Properties predicted by machine learning for known or invented materials.

At the ML-r²SCAN level, Ca3Mg2Co9 (P-4m2) shows a modulus of elasticity of 84 GPa. According to ML-r²SCAN, Au1 Pd1 Sc1 Zn1 (F-43m) has a modulus of elasticity of 73 GPa. At the ML-r2SCAN+rVV10 level, Nb1 O4 Se2 V2 (Cm) shows a modulus of elasticity of 84 GPa. According to ML-r²SCAN, Ga1 Ge3 Mg1 Mn6 Pt4 (F-43m) has a modulus of elasticity of 102 GPa. At the ML-GGA-PBEsol level, La2CoNiGe2N2 (P-4m2) shows a modulus of elasticity of 175 GPa. At the ML-r²SCAN level, MgCa2Zn (P63/mmc) shows a modulus of elasticity of 35.5 GPa. According to ML-r²SCAN, lithium magnesium orthosilicate (I-42m) has a modulus of elasticity of 146 GPa. At the ML-r²SCAN level, Cd1 N6 Ti2 Zr3 (P-6m2) shows a modulus of elasticity of 274 GPa.